These calculated values have been blurred a little, so none is exact

Formula & Symmetry & Case & Functional & Remark & Result \\
\hline
monoclinic hafnium oxide & - & defect pair of S incorporated on the O sublattice and the Li interstitial & approximate HSE06 & some electrons of S_O–Li_i(0) may be the host's own; a level of S_O–Li_i may be missing & binding energy (positive if they attract) (S_O(0) + Li_i(0) → S_O–Li_i(0)) 0.63 eV \\
diamond cubic silicon & No. 227 & defect pair of a B substitutional and the Ni interstitial & approximate HSE06 & - & transition level above valence band (0/-1) 0.46 eV \\
4H-silicon carbide & - & defect pair of Al incorporated on the Si sublattice and the O interstitial & approximate HSE06 & - & transition level above valence band (0/-1) 1.82 eV \\
alpha-alumina & - & defect pair of Cl incorporated on the O sublattice and the O self-interstitial & approximate HSE06 & - & binding energy (positive if they attract) (Cl_O(+1) + O_i(-2) → Cl_O–O_i(-1)) 0.9 eV \\
monoclinic ordered Hf0.5Zr0.5O2 & No. 7 & defect pair of W incorporated on the Hf sublattice and a Hf vacancy, an ordered alloy & approximate HSE06 & some electrons of W_Hf–v_Hf(-7) may be the host's own; W_Hf–v_Hf(-7) may not be converged; W_Hf–v_Hf can rearrange into a lower defect; some electrons of W_Hf(-3) may be the host's own; v_Hf can rearrange into a lower defect; a level of W_Hf–v_Hf may be missing & binding energy (positive if they attract) (W_Hf(-3) + v_Hf(-4) → W_Hf–v_Hf(-7)) -1.14 eV \\
beta-Ga2O3 & C2/m & Be on Ga's site next to Zn on Ga's site & approximate HSE06 & the host may rearrange around Be_Ga–Zn_Ga(+2) & binding energy (positive if they attract) (Be_Ga(+1) + Zn_Ga(+1) → Be_Ga–Zn_Ga(+2)) 0.83 eV \\
hexagonal gallium nitride & - & defect pair of As incorporated on the N sublattice and Mg incorporated on the Ga sublattice & approximate HSE06 & As_N–Mg_Ga can rearrange into a lower defect & binding energy (positive if they attract) (As_N(+1) + Mg_Ga(-1) → As_N–Mg_Ga(0)) 1.08 eV \\